Output of a DFT surrogate for known or invented materials.

Tb as a dilute alloying solute in columbium (P6₃/mmc, hexagonal) was studied in ML-r2SCAN meta-GGA, where its ΔH_sol (elemental solute reference) equals 1.24 eV.
Within ML-r2SCAN on a learned potential's paths, O migration by the vacancy mechanism in TiOs7O16 (Immm) (path: the easiest) is found to have an activation barrier for hopping of 1.96 eV.
Within ML-DD-RSH-CAM with spin-orbit coupling, AsGa₂Pt (I4̄2d, tetragonal) is found to have an estimated energy band gap of 0.13 eV.
Within ML-r2SCAN+rVV10, spinel Dy₂MgS₄ is found to have a bulk modulus K of 70 GPa.